Q: What does ML-r2SCAN give for B4Au4Sn [I4/mmm, tetragonal]?
A: The lowest plasma frequency is 4.04 eV.

Task: estimate the ML-r2SCAN result for Mg3Zn4Ni4P6 [P1].
Answer: lowest plasma frequency 1.66 eV

Q: What does ML-r2SCAN give for Pd3Zn2Al2 [R-3m, rhombohedral]?
A: The permittivity at 633 nm (ε1) is -12.7.

Q: What does ML-r²SCAN+rVV10 shifted to the HSE06 gap give for Hg3CeO2F6 [R-3m, rhombohedral]?
A: The birefringence at long wavelengths is 0.174.

Task: estimate the ML-r²SCAN+rVV10 result for CsSn2I5 [Cmmm, orthorhombic].
Answer: elastic constant (C33) 32 GPa

Q: What does ML-r²SCAN shifted to the HSE06 gap give for CeBN2 [P-1, triclinic]?
A: The direct absorption at 589 nm is 0.4 per μm.

Task: estimate the ML-r2SCAN result for La3Mg8In4Si6Pt3 [Cmcm].
Answer: interband ε2 (3 eV) 17.2

Q: What does ML-r²SCAN+rVV10 shifted to the HSE06 gap give for lead diselenide [Pnnm, orthorhombic]?
A: The direct absorption at 589 nm is 20.2 per μm.

Task: estimate the ML-r2SCAN result for Hf4AuLa2As [R-3m, rhombohedral].
Answer: elastic constant (C12) 60 GPa

Q: What does ML-r2SCAN give for Li3SbSe4 [I-43m, cubic]?
A: The refractive index is 2.50.

Q: What does ML-r2SCAN give for Mg2Zr2AgZn5 [P4/mbm, tetragonal]?
A: The reflectance (450 nm) is 53.6 %.

Task: estimate the ML-r2SCAN result for amorphous Ge73Nb12Ti15 (remark: a learned potential made the glass).
Answer: mean coordination 7.6